# Machine-learning estimates for materials that may not exist (not first-principles results)

Calculations on Pd2B(101) [Pnnm] deposited on GeO2(100) [P42/mnm] with ML-r2SCAN+rVV10 with HSE06 band edges (remark: this method failed a lab check) yield an electron barrier of 0.08 eV.

Calculations on AlCuTeS (space group I212121, orthorhombic) with ML-DFT-r2SCAN yield an electron effective mass of 0.260 electron masses.

Calculations on Hg0.3125Zn0.6875S/Ge0.875Sn0.125 on Si0.28125Ge0.71875(001) with ML-HSE06 + SOC (remark: this method failed a lab check) yield a hole barrier from the first layer into the second of -1.85 eV.

Calculations on CdTlKCl6 (space group P312, trigonal) with ML-r2SCAN+rVV10 yield an electron effective mass of 1.01 electron masses.

With ML-HSE06 + SOC, we obtain for an In0.1875Al0.125Ga0.6875As/MgS heterostructure on a (110) Si substrate (remark: this method failed a lab check) a hole barrier from the first layer into the second of 2.54 eV.

With ML-DFT-r2SCAN, we obtain for RbRhSe2O8 (space group C2/m, monoclinic) a predicted band gap of 1.57 eV.

Calculations on V(110) on MgGa2O4(001) (spinel structure) with ML-r2SCAN+rVV10 with HSE06 band edges yield an electron barrier of 0.73 eV.

With ML-DFT-r2SCAN, we obtain for Ba3Si4P6 (space group P21/m, monoclinic) (remark: without LO-TO splitting) a highest zone-center phonon of 512 cm⁻¹.

With ML-DFT-r2SCAN, we obtain for Sb3Os/a-Al2O3 (remark: a learned potential made the glass; this method failed a lab check) an effective work function of 4.73 eV.

With ML-DFT-r2SCAN, we obtain for Ni18Co18Zr6Ge5 (space group I4/mmm, tetragonal) a mean linear thermal expansion at 300 K of 10.6 ppm/K.

Calculations on the (101) surface of zirconium orthosilicate (ZrSiO4) (space group P-421m, tetragonal) with ML-DFT-r2SCAN yield an ionization energy of 7.33 eV.

With ML-DFT-r2SCAN, we obtain for Ba2InO3Br (space group P4/nmm) (at 300 K) an isotopically pure lattice thermal conductivity of 1.84 W/(m K).

Calculations on BiAu2Ni (space group F-43m, cubic) with ML-DFT-r2SCAN yield a formation energy of 0.13 eV per atom.

With ML-DFT-r2SCAN, we obtain for an AuSnFe4Cr2C2(100) slab (space group P-1, triclinic) a work function of 4.40 eV.

Calculations on InNaK2As2 (space group Ibam, orthorhombic) with ML-DFT-r2SCAN yield a shear modulus of 14.1 GPa.

With ML-DFT-r2SCAN, we obtain for an ordered MgSnSb0.5P1.5(210) slab (space group C2, monoclinic) a surface energy of 0.70 J/m².

Calculations on a SnCuAsS(0001) slab (space group R3m, rhombohedral) with ML-RPBE yield an adsorption energy of N by RPBE of 2.07 eV.

With ML-DFT-r2SCAN, we obtain for ZnAu4Cu8Sr (space group P-1, triclinic) a phonon-limited resistivity at 300 K of 10.0 μΩ cm.

With ML-DFT-r2SCAN, we obtain for NiZrBC (space group P4/nmm, tetragonal) a predicted band gap of 0.00 eV.

With ML-r2SCAN+rVV10, we obtain for a Hg2Ag2SiSeS4(111) slab (space group P1, triclinic) an ionization energy of 5.73 eV.

With ML-DFT-r2SCAN, we obtain for Mg3Ir5 (space group P4/mmm, tetragonal) a shear modulus of 95 GPa.

Calculations on an Al2FeCl9(01-11) slab (space group P-3m1, trigonal) (from the bulk band edges) with ML-r2SCAN+U yield an ionization energy of 8.41 eV.

Calculations on NiCaMg6O8 (space group P4/mmm, tetragonal) with ML-r2SCAN+U and HSE06 yield an electronic permittivity of 3.31.

With ML-DFT-r2SCAN, we obtain for melt-quenched amorphous La0.45Si0.33Mg0.22Ox (remark: a learned potential made the glass) a predicted gap with tail states of 4.35 eV.

Calculations on Cu with Tl in solid solution (450 K) with ML-DFT-r2SCAN yield a free energy of segregation to grain boundaries of -0.76 eV.

With ML-r2SCAN with HSE06 band edges, we obtain for O on As's site in IrAs3 (space group Im-3) (in the growth that favours it most) (remark: further charges may be stable) a formation energy with Fermi level in mid gap of 2.06 eV.

With ML-r2SCAN+rVV10, we obtain for the (0001) surface of tin(IV) sulfide (SnS2) (space group P63/mmc, hexagonal) a surface energy of 0.13 J/m².

With ML-DFT-r2SCAN, we obtain for Bi2PrO4I (space group P4/mmm, tetragonal) (for T = 300 K) an isotopically pure lattice thermal conductivity of 5.1 W/(m K).

With ML-HSE06 + SOC, we obtain for an AlSb/CdS1−xSex (x = 0.3125) heterostructure on a (001) InP0.6875Sb0.3125 substrate (remark: this method failed a lab check) an electron barrier from the first layer into the second of -1.22 eV.

Calculations on Sc(0001) on LaOBr(001) (matlockite structure) with ML-r2SCAN+rVV10 with HSE06 band edges yield an electron barrier of 0.77 eV.

With ML-DFT-r2SCAN, we obtain for a Cr3InSe3(10-12) slab (space group P63/m, hexagonal) an ionization energy of 4.54 eV.

With ML-DFT-r2SCAN, we obtain for Bi4InMg5 (space group P-3m1, trigonal) a plasma frequency of 2.97 eV.